Machine-learning estimates, not calculations

At the ML-r2SCAN+rVV10 level, cubic MgAu(111) on top of cubic LaB6(111) shows a work of interfacial separation of 1.43 J/m^2.

At the ML-r2SCAN+rVV10 level, hexagonal ScTe(10-11) on top of face-centered cubic Pd(111) shows a work of interfacial separation of 3.68 J/m^2.

According to ML-r2SCAN+rVV10, cubic Co2MnSi(111) on top of orthorhombic NbB(010) has a work of interfacial separation of 5.17 J/m^2.

According to ML-r2SCAN+rVV10, P63mc CdS(0001)A on R-3m Ba2NF(01-12) has a work of interfacial separation of 1.01 J/m^2.

According to ML-r2SCAN+rVV10, cubic ZrN(100) on top of rhombohedral NaScO2(10-14) (remark: this method failed a lab check: work of separation) has a work of interfacial separation of 2.44 J/m^2.

At the ML-r2SCAN+rVV10 level, body-centered cubic Na(110) on top of body-centered cubic W(100) shows a work of interfacial separation of 1.33 J/m^2.

According to ML-r2SCAN+rVV10, R-3m Y2C(10-14) on P63/mcm Mn5Ge3(10-10) has a work of interfacial separation of 2.2 J/m^2.

According to ML-r2SCAN+rVV10, orthorhombic PtF4(100) on top of rhombohedral IrF3(0001) has a work of interfacial separation of 1.37 J/m^2.

At the ML-r2SCAN+rVV10 level, hexagonal Ta2GaC(0001) on top of cubic Li2Te(110) (remark: this method failed a lab check: work of separation) shows a work of interfacial separation of 1.47 J/m^2.

According to ML-r2SCAN+rVV10, hexagonal NbN(10-10) on top of A15 Nb3Au(110) has a work of interfacial separation of 4.31 J/m^2.

According to ML-r2SCAN+rVV10, cubic ScSb(100) on top of cubic Pd3Sn(111) has a work of interfacial separation of 1.8 J/m^2.

At the ML-r2SCAN+rVV10 level, rhombohedral ZnSnF6(01-12) on top of rhombohedral MgTiO3(01-12) shows a work of interfacial separation of 1.22 J/m^2.

According to ML-r2SCAN+rVV10, Pm-3m LaPd3(111) on I41/amd Mo2N(001) has a work of interfacial separation of 2.56 J/m^2.

According to ML-r2SCAN+rVV10, monoclinic V2O5(001) on top of orthorhombic BaCO3(001) has a work of interfacial separation of 0.28 J/m^2.

At the ML-r2SCAN+rVV10 level, tetragonal Zr5Te4(110) on top of tetragonal Mo2B(001) shows a work of interfacial separation of 2.13 J/m^2.

According to ML-r2SCAN+rVV10, hexagonal NiAs(10-11) on top of cubic LuPd(100) has a work of interfacial separation of 3.65 J/m^2.

At the ML-r2SCAN+rVV10 level, body-centered cubic Ta(110) on top of L12 ThRh3(110) shows a work of interfacial separation of 5.32 J/m^2.

At the ML-r2SCAN+rVV10 level, hexagonal LiO(0001) on top of orthorhombic perovskite YScO3(110) shows a work of interfacial separation of 1.41 J/m^2.

At the ML-r2SCAN+rVV10 level, body-centered cubic V(110) on top of orthorhombic NiSi(011) shows a work of interfacial separation of 4.34 J/m^2.

At the ML-r2SCAN+rVV10 level, the interface between Nb(110) and Bi2O3(010) (remark: this method failed a lab check: a work of adhesion's change between two substrates) shows a work of separation (WoS) of 2.14 J/m^2.

At the ML-r2SCAN+rVV10 level, the interface between Cu(001) and LaPO4(010) (remark: this method failed a lab check: a work of adhesion's change between two substrates) shows a work of separation (WoS) of 0.67 J/m^2.

At the ML-r2SCAN+rVV10 level, P63/mmc Zr3Al3C5(0001) on I41/amd Sn(100) shows a work of interfacial separation of 2.08 J/m^2.

According to ML-r2SCAN+rVV10, the interface between Rh(001) and SrVO3(110) (remark: this method has passed no lab check, and failed one on pairs that react) has a work of separation (WoS) of 1.76 J/m^2.

According to ML-r2SCAN+rVV10, P6/mmm ScB2(11-20) on P4/mmm TiAl(110) has a work of interfacial separation of 3.43 J/m^2.